Surrogate-model predictions

We ran estimated HSE06 on Lu on Mo's site next to P on S's site in 2H-MoS2 [P63/mmc] (remark: shallow levels aren't counted) and found that its (-/2-) CTL above the VBM is 0.63 eV.
We ran estimated HSE06 on the silicon–zinc complex (Si_O–Zn_Al) in corundum (aluminium oxide) (remark: shallow levels aren't counted) and found that its (+/-) CTL above the VBM is 3.65 eV.
When Al on Zn's site next to C on O's site in wurtzite ZnO [P63mc] is calculated with ML-predicted HSE06 (remark: shallow levels aren't counted), the (5+/3+) CTL above the VBM is 0.1 eV.
When the aluminum–tellurium complex (Al_Ga–Te_O) in β-gallia [C2/m] is calculated with ML-predicted HSE06 (remark: shallow levels aren't counted), the (2+/0) CTL above the VBM is 1.65 eV.
When the bismuth–iron complex (Bi_Si–Fe_i) in diamond cubic elemental silicon is calculated with ML-predicted HSE06 (remark: shallow levels aren't counted), the (+/0) CTL above the VBM is 1.05 eV.
We ran ML-estimated HSE06 on the tantalum–beryllium complex (Ta_Zr–Be_i) in baddeleyite (zirconium oxide) (remark: shallow levels aren't counted) and found that its (3+/+) CTL above the VBM is 4.02 eV.
We ran ML-HSE06 on the gallium–nitrogen complex (Ga_Si–N_i) in alpha-quartz silicon dioxide (remark: shallow levels aren't counted) and found that its (-/2-) CTL above the VBM is 5.32 eV.
We ran ML-predicted HSE06 on the fluorine–beryllium complex (F_O–Be_i) in m-hafnium dioxide (remark: shallow levels aren't counted) and found that its (-/3-) CTL above the VBM is 5.61 eV.
We ran ML-predicted HSE06 on Cd on Si's site next to Zr on Si's site in Si2N2O [Cmc21] (remark: shallow levels aren't counted) and found that its (+/0) CTL above the VBM is 0.2 eV.
We ran ML-HSE06 on the carbon–magnesium complex (C_La–Mg_La) in hexagonal lanthanum(III) oxide (remark: shallow levels aren't counted) and found that its (0/4-) CTL above the VBM is 4.14 eV.
We ran ML-predicted HSE06 on the beryllium–hafnium complex (Be_In–Hf_Ga) in InGaZnO4 (indium gallium zinc oxide) [P2/m] (ordered alloy structure) (remark: shallow levels aren't counted) and found that its (+/0) CTL above the VBM is 0.49 eV.
We ran ML-predicted HSE06 on the silicon–yttrium complex (Si_As–Y_Ga) in cubic gallium(III) arsenide (remark: shallow levels aren't counted) and found that its (0/-) CTL above the VBM is 0.24 eV.
When the iron–sulfur complex (Fe_In–S_O) in c-indium sesquioxide is calculated with ML-estimated HSE06 (remark: shallow levels aren't counted), the (+/0) CTL above the VBM is 1.85 eV.
When the sodium–sodium complex (Na_i–Na_i) in HfZrO4 (hafnium zirconate) [Pc] (ordered alloy structure) is calculated with ML-estimated HSE06 (remark: shallow levels aren't counted), the (2+/0) CTL above the VBM is 5.05 eV.
We ran surrogate HSE06 on the niobium–copper complex (Nb_C–Cu_i) in 4H-carborundum (remark: shallow levels aren't counted) and found that its (2+/+) CTL above the VBM is 1.91 eV.
When the hafnium–silicon complex (Hf_B–Si_B) in h-boron nitride is calculated with ML-HSE06 (remark: shallow levels aren't counted), the (2+/+) CTL above the VBM is 2.33 eV.